Estimates, from a fitted model

Columns: ML-estimated room-temperature thermal conductivity [W/(m K)]; ML-estimated compression modulus [GPa]
BaY2Se4, 1.53 55
Sr2Sn0.9Si0.1Se5, 0.63 36
Rh2.25Ru0.75Te4, 8.3 90
K3Se4V, 0.87 18
P3Ru, 22.5 170
Cs8CeS6, 0.58 19
CsSmCoSe3, 0.84 25
Sr2V6Cu8O25, 1.69 80
Zn0.95V0.05O2, 4.43 130
TaNb2, 40.5 180
Al3Pd3P4, 10.3 120
Sb3Ga5O12, 3.48 75
Sn0.6Mg0.4WO4, 2.23 90
Na4SrSeO6, 1.62 53
Ca4.25Cu0.75P3O12F, 2.48 100
Ca3GaSb3, 1.48 41
As9Mn4Sr9, 1.89 44
PrTlTe2, 0.93 30
Cu0.1Ge0.9, 21.1 70
B2TeO5, 3.81 50
Rb0.08K0.92Br, 2.29 15
Pnnm AlSi2, 46.9 90
Tb6RuBi2, 1.75 62
I-42d BeSnSb2, 8.3 55